Estimates, from a fitted model

# ML-estimated band gap [eV]; ML-estimated polycrystalline shear modulus [GPa]; ML-estimated heat of formation [eV/atom]
Y8Sb2S15, 2.04 29.9 -1.9
CdSe0.79S0.21, 1.82 16.4 -0.74
MgS0.15O0.85, 6.19 104 -2.9
GaBTeS6, 2.30 13.2 -0.41
Sn0.4Ca0.6S, 1.91 30.4 -1.6
DySeBO2, 3.35 20.4 -2.7
Ga1.27Cu0.73Se2.85, 1.44 25.2 -0.60
CsPb0.55Hg0.45Cl3, 2.96 10.0 -1.6
HgTe0.92O0.08I, 1.73 9.0 -0.25
Ca3As3Ga, 1.11 30.7 -1.1
K6Cr2Mo5I2O20, 2.20 15.8 -2.1
Cd0.2In0.8Sb0.8Te0.2, 0.36 19.9 -0.20
Zn0.75Cu0.25O [Fm-3m, No. 225], 2.35 48.9 -1.5
Cu2HfSe4, 0.70 19.5 -0.75
In0.06Bi1.94Se3, 0.51 18.4 -0.30
ZnTe0.1Se0.9, 2.44 28.4 -0.8
Sn0.75Si0.25GeS4 [I-4, No. 82], 3.09 14.0 -0.52
Mg2.7Sr0.3AsN, 1.51 68 -0.9
Ca7Ru4Br2O15, 1.10 42.0 -2.3
Cu0.03Ag1.97Ga2SeS3, 2.42 19.9 -0.60
Sr3CoSnO6, 2.53 57 -2.5
CuGa0.7In0.3Te2 [I-42d, No. 122], 1.19 23.3 -0.35
Cs3Sb2, 0.65 5.9 -0.58
EuAg2GeTe4, 1.07 13.0 -0.58
ZnSbS, 1.14 25.5 -0.46
PbNbHO5, 2.79 46.0 -1.8
NaMn0.97Sc0.03F3, 6.44 28.6 -3.0
RbSr0.05Ca0.95F3 [Pm-3m, No. 221], 10.83 27.6 -3.7
K3HS, 3.77 11.9 -0.9
Hf1.51Ti0.49O4, 3.72 95 -3.7
Cs2ZnSn3O8, 3.65 33.5 -1.9
ScTi2AgS6, 0.67 28.4 -1.4